Learned estimates of DFT results for materials that may not exist.

With ML-HSE06, we obtain for SrZrSeS2 [C2221] an estimated bandgap energy of 1.34 eV.